1. CaMg3O12Ti4 in C2: ML-DFT-r2SCAN hydrostatic piezoelectric strain coefficient (magnitude) 5.4 pC/N
2. Pt4Sb4Ti2Zr in I-42m: ML-DFT-r2SCAN hydrostatic piezoelectric strain coefficient (magnitude) 0.0 pC/N
3. BaCdSe2 in I-42d: ML-r²SCAN+rVV10 and r²SCAN hydrostatic piezoelectric strain coefficient (magnitude) 0.1 pC/N
4. Ca7Cu8NiO16 in Amm2: ML-r²SCAN+U and HSE06 hydrostatic piezoelectric strain coefficient (magnitude) 0.7 pC/N
5. CGa4Sb2Se in I-42m: ML-r²SCAN+rVV10 and r²SCAN hydrostatic piezoelectric strain coefficient (magnitude) 0.1 pC/N
6. Au3Se4V in P-43m: ML-r²SCAN+U+rVV10 and HSE06 hydrostatic piezoelectric strain coefficient (magnitude) 0.0 pC/N
7. Sr2CaBi2 in Cmc21: ML-r²SCAN+rVV10 and r²SCAN hydrostatic piezoelectric strain coefficient (magnitude) 6.6 pC/N
8. In4Mn3Se16Ti4V in Cm: ML-r²SCAN+U and PBEsol+U hydrostatic piezoelectric strain coefficient (magnitude) 6.1 pC/N
9. Na3O4P in I-42m: ML-DFT-r2SCAN hydrostatic piezoelectric strain coefficient (magnitude) 0.0 pC/N
10. Ca6MgSc8O19 in C2: ML-DFT-r2SCAN hydrostatic piezoelectric strain coefficient (magnitude) 0.3 pC/N
11. CaO2SSn in P4mm: ML-DFT-r2SCAN hydrostatic piezoelectric strain coefficient (magnitude) 6.0 pC/N
12. BaScF5 in P212121: ML-DFT-r2SCAN hydrostatic piezoelectric strain coefficient (magnitude) 0.2 pC/N
13. Ba2CuGe2O7 in P-421m: ML-r²SCAN and HSE06 hydrostatic piezoelectric strain coefficient (magnitude) 0.0 pC/N
14. Al2CdSe4 in I-4: ML-r²SCAN+rVV10 and r²SCAN hydrostatic piezoelectric strain coefficient (magnitude) 0.0 pC/N
15. As7K12Ni3RbSn in P2_1: ML-r²SCAN+rVV10 and r²SCAN hydrostatic piezoelectric strain coefficient (magnitude) 2.0 pC/N
16. LiZnPS4 in I-4: ML-DFT-r2SCAN hydrostatic piezoelectric strain coefficient (magnitude) 0.1 pC/N
17. Ca2N3P in Cmc2_1: ML-DFT-r2SCAN hydrostatic piezoelectric strain coefficient (magnitude) 4.7 pC/N
18. Se4Sn3Sr in Pm: ML-r²SCAN+rVV10 and r²SCAN hydrostatic piezoelectric strain coefficient (magnitude) 11.8 pC/N
19. Ag2SeSiTe2 in Cmc2_1: ML-DFT-r2SCAN hydrostatic piezoelectric strain coefficient (magnitude) 2.4 pC/N
20. Cd4Se3S in Pmn21: ML-r²SCAN+rVV10 and r²SCAN hydrostatic piezoelectric strain coefficient (magnitude) 0.4 pC/N
21. Mg2OSe in Cm: ML-r²SCAN+rVV10 and r²SCAN hydrostatic piezoelectric strain coefficient (magnitude) 2.3 pC/N
22. AsBO4 in P3_121: ML-DFT-r2SCAN hydrostatic piezoelectric strain coefficient (magnitude) 0.0 pC/N
23. AlInNbSe5 in C2: ML-DFT-r2SCAN hydrostatic piezoelectric strain coefficient (magnitude) 8.3 pC/N
24. GaSeTeTl in I2_12_12_1: ML-r²SCAN+rVV10 and r²SCAN hydrostatic piezoelectric strain coefficient (magnitude) 0.0 pC/N
25. K3Ta(O2)4 in I-42m: ML-DFT-r2SCAN hydrostatic piezoelectric strain coefficient (magnitude) 0.0 pC/N
26. HgIn2O4S2Se4 in Fmm2: ML-r²SCAN+rVV10 and r²SCAN hydrostatic piezoelectric strain coefficient (magnitude) 7.6 pC/N
27. H8K3Nb in I-42m: ML-DFT-r2SCAN hydrostatic piezoelectric strain coefficient (magnitude) 0.1 pC/N
28. Mg2SeTe in I-42d: ML-r²SCAN+rVV10 and r²SCAN hydrostatic piezoelectric strain coefficient (magnitude) 0.0 pC/N
29. InO2RbS4 in P1: ML-r²SCAN+rVV10 and r²SCAN hydrostatic piezoelectric strain coefficient (magnitude) 6.7 pC/N
30. Al2Cs2O10Si3 in Fdd2: ML-DFT-r2SCAN hydrostatic piezoelectric strain coefficient (magnitude) 3.9 pC/N
31. Bi3AlSe6 in Cmc21: ML-r²SCAN+rVV10 and r²SCAN hydrostatic piezoelectric strain coefficient (magnitude) 7.1 pC/N
32. In6NbO23V3Zr3 in P2_1: ML-DFT-r2SCAN hydrostatic piezoelectric strain coefficient (magnitude) 3.6 pC/N